These calculated values have been blurred a little, so none is exact.

The approximate r2SCAN meta-GGA unrelaxed work of adhesion for a film of Ta₃Cd on a-HfO₂ (remark: a learned potential made the glass) is about 1.79 J/m2.
Within approximate r²SCAN+rVV10, the rigid work of separation for the 1L GaSe/Pd(100) interface comes to 1.76 J/m2.
The approximate r2SCAN meta-GGA prediction for the unrelaxed work of adhesion of a film of crystalline Ta₃Al on a-Al₂O₃, with 4.5 interfacial O atoms per nm² (remark: a learned potential made the glass) is about 2.8 J/m2.
Estimated unrelaxed work of adhesion for a film of crystalline Ta₃ZrC₄ on a-ZrO₂, with 2 interfacial O atoms per nm² (remark: a learned potential made the glass) (approximate r2SCAN meta-GGA): about 4.48 J/m2.
As for a film of crystalline Ir₃Al on a-Al₂O₃, with 7 interfacial O atoms per nm² (remark: a learned potential made the glass), the unrelaxed work of adhesion with approximate r2SCAN meta-GGA comes out at about 2.68 J/m2.
Turning to the 1L PtTe₂/NiAl(110) interface, the approximate r²SCAN+rVV10 rigid work of separation amounts to about 1.01 J/m2.
Modelling a film of Sb₃Ag on a-ZrO₂ (remark: a learned potential made the glass) with approximate r2SCAN meta-GGA, one finds that the unrelaxed work of adhesion is about 0.16 J/m2.
Here the unrelaxed work of adhesion for Sn3Y on amorphous SiO2 (remark: a learned potential made the glass) is given by approximate r2SCAN meta-GGA as 0.60 J/m2.
With exchange and correlation described by approximate r2SCAN meta-GGA, the unrelaxed work of adhesion for a film of largely disordered BeTl on a-Al₂O₃ (remark: a learned potential made the glass) is about 1.05 J/m2.
As for a film of Nb₃Hf on a-HfO₂ (remark: a learned potential made the glass), the unrelaxed work of adhesion with approximate r2SCAN meta-GGA comes out at 3.83 J/m2.
With the approximate r2SCAN meta-GGA functional, the unrelaxed work of adhesion for crystalline Hf3MoN4 on amorphous ZrO2 with 4.5 O/nm² between them (remark: a learned potential made the glass) works out to 6.10 J/m2.
The approximate r2SCAN meta-GGA result for the unrelaxed work of adhesion of crystalline W3Au on amorphous Al2O3 (remark: a learned potential made the glass) is 1.84 J/m2.
